Estimated by a model fitted to DFT

ML-HSE06 gives the C_O-Lu_Hf associate in o-HfO2 (space group #29) a pair binding energy for Fermi level at the conduction band minimum (positive = bound) of -0.62 eV.